Estimates for ideal, clean interfaces

MnPd(110) [P4/mmm]/GaP(110) [F4̄3m] interface | surrogate r2SCAN+rVV10 (remark: this method failed a lab check: work of separation) | work of separation 1.92 J/m²